Estimates for ideal, clean interfaces

Crystal	Method	Remark	Result
TiRe(110) grown on Mo(110)	estimated r2SCAN+rVV10	-	separation work 6.8 J m-2
Os(0001) grown on MoSi2(110)	estimated r2SCAN+rVV10	-	separation work 5.1 J m-2
ScSb(100) grown on CaIn2P2(0001)	estimated r2SCAN+rVV10	this method failed a lab check: work of separation	separation work 1.2 J m-2
Ca(100) grown on ZnSe(100)	estimated r2SCAN+rVV10	this method failed a lab check: work of separation	separation work 2.5 J m-2
ZrTe2(0001) grown on RbErO2(10-14)	estimated r2SCAN+rVV10	this method failed a lab check: work of separation	separation work 0.4 J m-2
P42/mnm SnO2(100) on Immm LiC(011)	estimated r2SCAN+rVV10	-	separation work 0.8 J m-2
Al(100) grown on LaZn(111)	estimated r2SCAN+rVV10	-	separation work 2.2 J m-2
Nb4AlC3(0001) grown on Ta2AlC(0001)	estimated r2SCAN+rVV10	-	separation work 6.1 J m-2
P63/mmc Mg(0001) on F-43m CuCl(100)	estimated r2SCAN+rVV10	this method failed a lab check: work of separation	separation work 1.2 J m-2
Ti5Se4(110) grown on TiB2(10-11)	estimated r2SCAN+rVV10	-	separation work 1.5 J m-2
HfSi2(021) grown on HoHg(110)	estimated r2SCAN+rVV10	-	separation work 2.4 J m-2
CoB(110) grown on GaAs(110)	estimated r2SCAN+rVV10	this method failed a lab check: work of separation	separation work 2.5 J m-2
hexagonal GaN(10-10) grown on MgCl2(0001)	estimated r2SCAN+rVV10	-	separation work 0.3 J m-2
Pa-3 MgTe2(100) on P63mc CdS(11-20)	estimated r2SCAN+rVV10	-	separation work 0.9 J m-2
Pnnm PtO2(110) on P4/nmm BaHCl(001)	estimated r2SCAN+rVV10	-	separation work 1 J m-2
YB4(100) grown on NaBr(100)	estimated r2SCAN+rVV10	this method failed a lab check: work of separation	separation work 0.7 J m-2
MoP(0001) grown on CdP2(100)	estimated r2SCAN+rVV10	this method failed a lab check: work of separation	separation work 2.6 J m-2
PtSn(10-11) grown on trigonal La2O3(0001)	estimated r2SCAN+rVV10	this method failed a lab check: work of separation	separation work 1 J m-2
Ag3Sn(001) grown on BaS3(100)	estimated r2SCAN+rVV10	this method failed a lab check: work of separation	separation work 0.7 J m-2
InP(100) grown on RbF(100)	estimated r2SCAN+rVV10	-	separation work 0.5 J m-2
Nb(110)/ThO2(110) (fluorite type) interface	estimated r2SCAN+rVV10	this method failed a lab check: a work of adhesion's change between two substrates	ideal work of separation (W_sep) 1.4 J m-2
Fm-3m NdTe(100) on Fm-3m LaMg3(111)	estimated r2SCAN+rVV10	-	separation work 1.1 J m-2
Pm-3n V3Sn(110) on R-3m PdCoO2(0001)	estimated r2SCAN+rVV10	-	separation work 5.7 J m-2
Fm-3m La(111) on P4/nmm ZrSiSe(001)	estimated r2SCAN+rVV10	-	separation work 1.7 J m-2
Cu3Al(100) grown on Ir2Si(010)	estimated r2SCAN+rVV10	-	separation work 3.9 J m-2
Al(110) grown on Bi2TeO5(100)	estimated r2SCAN+rVV10	this method failed a lab check: work of separation	separation work 1.1 J m-2
YGe3(021) grown on CrSb(0001)	estimated r2SCAN+rVV10	-	separation work 1.9 J m-2
Ir(111) grown on TaB(001)	estimated r2SCAN+rVV10	-	separation work 5.4 J m-2
ZrH2(101) grown on FeRh(100)	estimated r2SCAN+rVV10	-	separation work 3 J m-2
P63/mmc V2AlC(0001) on P4/mmm NbIr(110)	estimated r2SCAN+rVV10	-	separation work 5.6 J m-2
MgAu(110) grown on BaS(100)	estimated r2SCAN+rVV10	this method failed a lab check: work of separation	separation work 0.7 J m-2
Ba3SiO5(110) grown on rhombohedral LaAlO3(01-12)	estimated r2SCAN+rVV10	-	separation work 1.8 J m-2